Approximate values: calculated results with some random noise added.

Next is the C_O–La_Hf pair in monoclinic HfO2 (P21/c, no. 14), where approximate hybrid DFT (HSE06) puts the transition level below conduction band (0/-1) at about 2.49 eV.
Result for the Zr_Sc–V_O pair in cubic O3Sc2 (Ia-3, no. 206) (remark: at or just beyond a band edge in HSE06), approximate hybrid DFT (HSE06) level, transition level below conduction band (-2/-3): about -0.2 eV.
Approximate hybrid DFT (HSE06) transition level below conduction band (+5/+3) for the F_O–S_O pair in m-HfO2 (remark: F_O–S_O(+5) may not be converged; a level of F_O–S_O may be missing): about 4.6 eV.
Checked the approximate hybrid DFT (HSE06) transition level below conduction band (+3/+2) for Ge on Al's site next to a vacancy of N in wurtzite AlN (P63mc) and got 5.39 eV.
For the S_C–V_C pair in cubic diamond (C), we find the approximate hybrid DFT (HSE06) transition level below conduction band (-1/-2) to be 0.9 eV.
We consider interstitial C in 4H-SiC (P63mc), for which the approximate hybrid DFT (HSE06) transition level below conduction band (-1/-2) is 0.66 eV.
For Ge vacancy in zinc-blende SiGe (F-43m, an ordered alloy) (remark: v_Ge(-2) can rearrange into a lower defect; v_Ge(-3) can rearrange into a lower defect), we find the approximate hybrid DFT (HSE06) transition level below conduction band (-2/-3) to be about 0.3 eV.
If you need the transition level below conduction band (+2/+1) for the Si_In–V_In pair in bixbyite In2O3 (remark: the host may rearrange around Si_In–v_In(+2); the host may rearrange around Si_In–v_In(+1)), approximate hybrid DFT (HSE06) gives 2.11 eV.
For the transition level below conduction band (+1/0) for Ta_Zr in monoclinic O2Zr, the approximate hybrid DFT (HSE06) value is 1.02 eV.
For V_O in rutile O2Sn (P42/mnm, no. 136), the transition level below conduction band (+1/0) expected from approximate hybrid DFT (HSE06) is about 0.56 eV.
[approximate hybrid DFT (HSE06)] The transition level below conduction band (0/-1) for N on O's site next to Zr on Al's site in α-Al2O3 (R-3c) is 1.2 eV.
Density functional theory with approximate hybrid DFT (HSE06) puts the transition level below conduction band (+2/0) for the F_O–Ge_Ga pair in β-Ga2O3 at about 0.28 eV.
Note that the approximate hybrid DFT (HSE06) transition level below conduction band (-1/-2) for the Sc_Hf–Ta_Hf pair in ferroelectric orthorhombic HfO2 is 0.39 eV.
Evaluating the transition level below conduction band (+2/0) for the C_O–Sn_Si pair in α-quartz O2Si (P3221, no. 154) (remark: C_O–Sn_Si(+2) may not be converged; the host may rearrange around C_O–Sn_Si(+2)) with approximate hybrid DFT (HSE06) gives about 5.1 eV.
